ML-r²SCAN gives the (105) surface of CeAcSbO2 [I4mm] an E<sub>vac</sub> − E<sub>F</sub> of 3.12 eV.